Estimated by a model fitted to DFT

We ran ML-estimated r2SCAN+rVV10 on P63/mmc Ru(10-11) on I4/mmm Bi2O2Se(112) (remark: this method failed a lab check: work of separation) and found that its work of separation is 2.1 J/m².
We ran ML-estimated r2SCAN+rVV10 on Pb(001) on N-terminated antiperovskite-type Ti₃AlN(111) (remark: this method has passed no lab check, and failed one on pairs that react) and found that its work of separation is 1.2 J/m².
When the cubic AlAs(100)/hexagonal InGaO₃(0001) interface is calculated with ML-estimated r2SCAN+rVV10, the work of separation is 2.7 J/m².
When Ta(110) on wolframite-type MgWO₄(−111) is calculated with ML-estimated r2SCAN+rVV10 (remark: this method failed a lab check: a work of adhesion's change between two substrates), the work of separation is 2.2 J/m².
We ran ML-estimated r2SCAN+rVV10 on the W(111) (Im-3m)/rhombohedral YOF(01-12) interface (remark: this method failed a lab check: work of separation) and found that its work of separation is 1.4 J/m².
When Ca(001) on V-ended V3Si(001) (A15 structure) is calculated with ML-estimated r2SCAN+rVV10 (remark: this method has passed no lab check, and failed one on pairs that react), the work of separation is 2 J/m².
When CuZn(110) on wurtzite-type BeO(10−10) is calculated with ML-estimated r2SCAN+rVV10 (remark: this method failed a lab check: a work of adhesion's change between two substrates), the work of separation is 0.7 J/m².
When the cubic MgAg(100)/rhombohedral CuInO₂(01-12) interface is calculated with ML-estimated r2SCAN+rVV10 (remark: this method failed a lab check: work of separation), the work of separation is 1.6 J/m².